ML-r2SCAN+rVV10 gives a-Si₀.₈Al₀.₂O₀.₈₅₃N₀.₆₉₈ (remark: a learned potential made the glass) a formation energy per atom (E_form) of -2.1 eV/atom.
ML-r2SCAN+rVV10 gives a-(SiO₂)₀.₅(SnO₂)₀.₃₃₇(Ga₂O₃)₀.₁₂₂(Al₂O₃)₀.₀₄₁ (remark: a learned potential made the glass) a formation energy per atom (E_form) of -2.4 eV/atom.
ML-DFT-r2SCAN gives Ta₄₈Co₂₅Y₄Si₂₃ metallic glass (at.%) (remark: a learned potential made the glass) a formation energy per atom (E_form) of -0.2 eV/atom.
ML-r2SCAN+rVV10 gives a-Sb₁₈Te₇₁Se₁₁ (at.%) (remark: a learned potential made the glass) a formation energy per atom (E_form) of 0.0 eV/atom.
ML-r2SCAN+rVV10 predicts that amorphous Hf25Sb19S31Si25 (remark: a learned potential made the glass) has a formation energy per atom (E_form) of -0.7 eV/atom.
ML-DFT-r2SCAN predicts that Co₇₄Nb₇B₁₉ metallic glass (at.%) (remark: a learned potential made the glass) has a formation energy per atom (E_form) of 0.0 eV/atom.
ML-r2SCAN+rVV10 gives a-Mg₁₃Si₆₉Se₁₈ (at.%) (remark: a learned potential made the glass) a formation energy per atom (E_form) of -0.2 eV/atom.
ML-r2SCAN+rVV10 gives a-AlZrON (37.2 at.% Al, 7.1 at.% Zr, 27.3 at.% O and 28.4 at.% N) (remark: a learned potential made the glass) a formation energy per atom (E_form) of -2.3 eV/atom.
ML-r2SCAN+rVV10 gives a-Sn₁₁Ga₈Si₁₄Te₆₇ (at.%) (remark: a learned potential made the glass) a formation energy per atom (E_form) of -0.1 eV/atom.
ML-DFT-r2SCAN predicts that Zr₆₉Cu₁₅W₁₀Si₆ metallic glass (at.%) (remark: a learned potential made the glass) has a formation energy per atom (E_form) of 0.0 eV/atom.
ML-r2SCAN+rVV10 gives a-Ga₁₅Sb₄₂Te₄₃ (at.%) (remark: a learned potential made the glass) a formation energy per atom (E_form) of -0.1 eV/atom.
ML-r2SCAN+rVV10 gives a-Ga₁₅S₈₅ (at.%) (remark: a learned potential made the glass) a formation energy per atom (E_form) of -0.1 eV/atom.
ML-DFT-r2SCAN predicts that Fe₄₆Zn₂₆Ni₂₀Y₈ metallic glass (at.%) (remark: a learned potential made the glass) has a formation energy per atom (E_form) of 0.0 eV/atom.
ML-r2SCAN+rVV10 predicts that a-(HfO₂)₀.₈₃₂(TiO₂)₀.₁₅₂(Al₂O₃)₀.₀₁₅ (remark: a learned potential made the glass) has a formation energy per atom (E_form) of -3.7 eV/atom.
ML-r2SCAN+rVV10 gives a-(HfO₂)₀.₇₈(PbO)₀.₁₆(TiO₂)₀.₀₆ (remark: a learned potential made the glass) a formation energy per atom (E_form) of -3.4 eV/atom.
ML-r2SCAN+rVV10 gives amorphous Si76Bi24 oxide (remark: a learned potential made the glass) a formation energy per atom (E_form) of -2.6 eV/atom.
ML-r2SCAN+rVV10 gives amorphous La96Al4 oxide (remark: a learned potential made the glass) a formation energy per atom (E_form) of -3.6 eV/atom.
ML-r2SCAN+rVV10 gives a-(MgO)₀.₇₉(SnO₂)₀.₂₁ (remark: a learned potential made the glass) a formation energy per atom (E_form) of -2.5 eV/atom.
ML-r2SCAN+rVV10 gives amorphous Bi₀.₆Si₀.₂₅Ge₀.₁₅O₁.₇ (remark: a learned potential made the glass) a formation energy per atom (E_form) of -1.8 eV/atom.
ML-r2SCAN+rVV10 gives a-(Al₂O₃)₀.₄₃(Nb₂O₅)₀.₂₈(Y₂O₃)₀.₂(La₂O₃)₀.₀₉ (remark: a learned potential made the glass) a formation energy per atom (E_form) of -3.3 eV/atom.
ML-r2SCAN+rVV10 gives a-Ge₆₃Sb₈P₁₀S₁₉ (at.%) (remark: a learned potential made the glass) a formation energy per atom (E_form) of 0.1 eV/atom.
ML-r2SCAN+rVV10 predicts that a-Si₀.₅₄La₀.₄B₀.₀₆O₁.₂₄₄N₀.₃₅₁ (remark: a learned potential made the glass) has a formation energy per atom (E_form) of -2.9 eV/atom.
ML-r2SCAN+rVV10 gives a-(SnO₂)₀.₆₉₈(WO₃)₀.₂₆(Y₂O₃)₀.₀₄₂ (remark: a learned potential made the glass) a formation energy per atom (E_form) of -2.0 eV/atom.
ML-r2SCAN+rVV10 predicts that amorphous Hf56Ni44 oxide (remark: a learned potential made the glass) has a formation energy per atom (E_form) of -3.1 eV/atom.